Machine-learning estimates, not calculations

When CrB-type TaB(010)/hexagonal Ru<sub>7</sub>B<sub>3</sub>(10-10) is calculated with ML-r²SCAN+rVV10, the work of separation W<sub>sep</sub> is 5.43 J/m2.
When cubic RbH(100)/orthorhombic LaOS(201) is calculated with ML-r²SCAN+rVV10, the work of separation W<sub>sep</sub> is 0.61 J/m2.
When P63/mmc TiSe(10-10) on Immm Na2PtO2(010) is calculated with ML-r²SCAN+rVV10 (remark: this method failed a lab check: work of separation), the work of separation W<sub>sep</sub> is 0.75 J/m2.
We ran ML-r²SCAN+rVV10 on cubic PdCu<sub>3</sub>(110)/cubic Ir(111) and found that its work of separation W<sub>sep</sub> is 3.83 J/m2.
We ran ML-r²SCAN+rVV10 on cubic MgAu(111)/hexagonal MoSe<sub>2</sub>(0001) (remark: this method failed a lab check: work of separation) and found that its work of separation W<sub>sep</sub> is 0.67 J/m2.
We ran ML-r²SCAN+rVV10 on cubic FeRh(110)/monoclinic TaSe<sub>3</sub>(001) and found that its work of separation W<sub>sep</sub> is 1.87 J/m2.
We ran ML-r²SCAN+rVV10 on Pnma Sr2Sn(100) on R-3m KPrO2(10-14) and found that its work of separation W<sub>sep</sub> is 0.51 J/m2.
When fcc Rh(111)/rhombohedral Ni<sub>3</sub>S<sub>2</sub>(21-31) is calculated with ML-r²SCAN+rVV10, the work of separation W<sub>sep</sub> is 2.57 J/m2.